Machine-learning estimates for known or invented materials.

Crystal	Theory	Interfacial energy γ [J m⁻²]
interface between Ni2In and O-terminated diamond(001)	ML-r2SCAN	-1.92
interface between PdPb2 and AlGaSb2(001)	ML-r2SCAN	0.45
interface between Nb3Pt and diamond(110)	ML-r2SCAN	3.59
TiGa3 on Cd2SeTe(001)	ML-r2SCAN	0.84